| Crystal | Symmetry | System | Theory | Defect's deepest level, from the nearer band edge [eV] |
|---|---|---|---|---|
| cubic YSc3O6 | Ia-3, No. 206 | silicon substituting for yttrium | ML-r²SCAN, against HSE06's band edges | 1.0 |
| orthorhombic Sb4Se3S3 | Pmc21, No. 26 | iron at an interstitial site | ML-r²SCAN+rVV10, against HSE06's band edges | 0.6 |
| GeS2 | I-42d | interstitial At | ML-r²SCAN, against HSE06's band edges | 1.3 |
| tetragonal Ba4GeTe2 | I-42d, No. 122 | tellurium-site vacancy | ML-r²SCAN+rVV10, against HSE06's band edges | 0.44 |
| monoclinic Ag2HgGeTe2S2 | C2, No. 5 | zinc substituting for germanium | ML-r²SCAN+rVV10, against HSE06's band edges | 0.27 |
| Al2Te2Se | Cc | Be on Al's site | ML-r²SCAN+rVV10, against HSE06's band edges | 0.6 |
| rhombohedral NiSi64 | R-3m, No. 166 | hydrogen at an interstitial site | ML-r²SCAN, against HSE06's band edges | 0.26 |
| CuSCN | P63mc | Ga on S's site | ML-r²SCAN, against HSE06's band edges | 1.3 |
| trigonal Na3ScBr6 | P-31c, No. 163 | hydrogen at an interstitial site | ML-r²SCAN+rVV10, against HSE06's band edges | 2.2 |
| hexagonal aluminum monophosphide (AlP) | P63mc, No. 186 | hydrogen at an interstitial site | ML-r²SCAN+rVV10, against HSE06's band edges | 1.1 |
| rhombohedral Bi3InTe6 | R3m, No. 160 | antimony substituting for tellurium | ML-r²SCAN+rVV10, against HSE06's band edges | 0.14 |
| monoclinic Ba2(O2)F2 | C2/m, No. 12 | potassium substituting for barium | ML-r²SCAN+rVV10, against HSE06's band edges | 1.7 |
| orthorhombic Ba3SnO4 | Pmn21, No. 31 | rubidium substituting for barium | ML-r²SCAN, against HSE06's band edges | 0.7 |
| BeSnAsP | Cc | Ga on Sn's site | ML-r²SCAN, against HSE06's band edges | 0.11 |
| orthorhombic calcium metagermanate (CaGeO3) | Pnma, No. 62 | nitrogen at an interstitial site | ML-r²SCAN, against HSE06's band edges | 1.6 |
| orthorhombic Al2Te2S | Imm2, No. 44 | zinc substituting for aluminum | ML-r²SCAN+rVV10, against HSE06's band edges | 0.6 |
| monoclinic LiGaZrSn2Nb2O13 | P21, No. 4 | hydrogen at an interstitial site | ML-r²SCAN, against HSE06's band edges | 0.6 |
| cubic GaAl3P4 | P-43m, No. 215 | mercury substituting for aluminum | ML-r²SCAN, against HSE06's band edges | 0.41 |
| orthorhombic titanium(IV) oxide (TiO2) | Pbca, No. 61 | bismuth substituting for titanium | ML-r²SCAN, against HSE06's band edges | 1.5 |
| orthorhombic LaInPo2 | Amm2, No. 38 | nickel at an interstitial site | ML-r²SCAN, against HSE06's band edges | 0.13 |
| Ba2HfOS3 | I4/mmm | interstitial Cl | ML-r²SCAN, against HSE06's band edges | 0.9 |
| rhombohedral ZnAlPSe | R3m, No. 160 | cobalt substituting for aluminum | ML-r²SCAN, against HSE06's band edges | 0.9 |
| trigonal Mg2ZnO3 | P-3m1, No. 164 | rhodium at an interstitial site | ML-r²SCAN, against HSE06's band edges | 2.1 |
| orthorhombic scandium sesquioxide (Sc2O3) | Fddd, No. 70 | copper substituting for scandium | ML-r²SCAN, against HSE06's band edges | 2.2 |
| ZnBeTe2 | R3m | interstitial H | ML-r²SCAN, against HSE06's band edges | 0.6 |
| Ga7Te10 | R32 | Fe on Ga's site | ML-r²SCAN+rVV10, against HSE06's band edges | 0.7 |
| triclinic TaC2O6 | P1, No. 1 | oxygen self-interstitial | ML-r²SCAN, against HSE06's band edges | 1.8 |
| Tl4Nb2O7 | P-3m1 | O vacancy | ML-r²SCAN, against HSE06's band edges | 1.2 |
| tetragonal Ga3AlP4 | I-42m, No. 121 | silicon substituting for gallium | ML-r²SCAN, against HSE06's band edges | 0.23 |
| MgTiO3 | R-3 | interstitial H | ML-r²SCAN, against HSE06's band edges | 1.2 |
| cubic Mg3HgS4 | P-43m, No. 215 | hydrogen at an interstitial site | ML-r²SCAN, against HSE06's band edges | 0.5 |
| orthorhombic lead(II) carbonate (PbCO3) | Amm2, No. 38 | oxygen-site vacancy | ML-r²SCAN, against HSE06's band edges | 1.8 |